Machine-learned estimates follow: all values approximate what the named method would give, and none is a calculation or measurement. Some random noise has been added.

Surrogate HSE06 incremental binding energy (separate cluster and interstitial minus the combined complex, all neutral) for the Si4V cluster in germanium after capturing the Nb_i defect: about 3.72 eV.
The surrogate HSE06 prediction for the capture energy (drop in energy on adding one neutral interstitial to the neutral cluster) of the complex formed when the Nb_i defect joins a dopant-vacancy complex of composition Al3V in germanium is 2.2 eV.
Method: surrogate HSE06; property: binding energy (drop in energy from two distant neutral defects to one neutral pair); structure: zinc-blende ZnSe with an extra Cr atom between lattice sites sitting right next to an interstitial Mn atom; value: 2.72 eV.
For the pair binding strength (energy by which the neutral pair lies below its separate neutral constituents) for the H-on-Ge substitution next to Ag at an interstitial site in germanium, the surrogate HSE06 value is 2.4 eV.
For a substitutional Te atom at the buried interface of TaGe2 (CrSi2 type)-covered Si(110) (remark: an idealized interface), the bulk-to-interface transfer energy (dopant energy at the best interface site minus that in the semiconductor) at the surrogate r2SCAN level of theory is about -2.36 eV.
Next is an interface between amorphous Hf0.6Mg0.4O1.6 and Si(001) containing a single S atom replacing Si (remark: an idealized interface; a learned potential made the glass), where surrogate r2SCAN puts the segregation energy per dopant atom at -1.1 eV.
The surrogate HSE06 binding energy (separated minus paired, all defects neutral) for Ta at an interstitial site and the Ni-on-La substitution side by side in La2O3 (P-3m1) is 5.0 eV.
The surrogate HSE06 result for the pairing energy (isolated neutral defects minus neutral pair, positive if bound) of the nearest-neighbour configuration of an interstitial Mn atom and the W_i defect in cubic BN is 3.07 eV.
Question: For Na at an interstitial site at the interface that Si(001) forms with ZrMo2 (remark: an idealized interface), what is the segregation energy (dopant energy at the best interface site minus that inside the semiconductor) in surrogate r2SCAN? Answer: -1.3 eV.
We report the surrogate r2SCAN segregation energy (minimum dopant energy over interface sites minus its energy within the semiconductor) for a single Se atom replacing Si in the interfacial region of amorphous HfO2/Si3Ge(001) (remark: an idealized interface; a learned potential made the glass) as -1.1 eV.
We report the surrogate r2SCAN minimum segregation energy (interface minus semiconductor interior, at the most favourable site) for the Be_Si substitutional defect located at the Si(001)/WGe2 boundary (remark: an idealized interface) as -1.46 eV.
In surrogate r2SCAN, the interface segregation energy associated with the amorphous HfO2/Si3Ge(001) heterointerface hosting one Sn atom in place of a host Si atom (remark: an idealized interface; a learned potential made the glass) is -0.2 eV.
We report the surrogate HSE06 binding energy of the added interstitial for Ru at an interstitial site added to the vacancy-dopant cluster S3V in silicon (remark: all defects neutral) as 1.57 eV.
For an interstitial B atom added to the Bi4V complex in Ge (remark: all defects neutral), surrogate HSE06 gives the interstitial-to-cluster binding energy as 1.5 eV.
For CoAl(110) on TiSi2(001) (C54 structure) with 12.8 N atoms per square nanometre where the two meet (remark: not checked against measurements), the surrogate r2SCAN separation energy per unit area (after relaxation, impurity kept on the side that minimizes the energy) is 1.09 J/m².
Entry for B substituting for Si in the first coordination shell of the C-on-Si substitution in SiGe, ordered as zinc blende (the real alloy is random): surrogate HSE06 binding energy (cost of moving the two defects far apart, all species neutral) = 0.0 eV.
For Au at an interstitial site and the Zr interstitial on neighbouring sites in anatase TiO2 (remark: all defects neutral), surrogate HSE06 gives the pair binding energy as about 0.96 eV.
